Learned estimates of DFT results for possibly hypothetical materials (not simulated directly):

We ran ML-r2SCAN+U on Mn<sub>6</sub>Cr<sub>2</sub>P<sub>2</sub>H<sub>3</sub>O<sub>18</sub> [#14] and found that its mean electron mass is 9.1 m_e.

When TlCu<sub>3</sub>O<sub>2</sub> [#12] is calculated with ML-DFT-r2SCAN, the mean electron mass is 0.91 m_e.

We ran ML-r2SCAN+rVV10 on BaSr<sub>2</sub>HgI<sub>6</sub> [#20] and found that its mean electron mass is 0.96 m_e.

We ran ML-r2SCAN+rVV10 on Be<sub>8</sub>Cd<sub>4</sub>Po<sub>3</sub>Te<sub>9</sub> [#31] and found that its mean electron mass is 0.40 m_e.